Surrogate-model predictions

NdMg2(110) deposited on TiGa3(112) / ML-predicted r²SCAN+rVV10 / work of separation 2.25 J/m²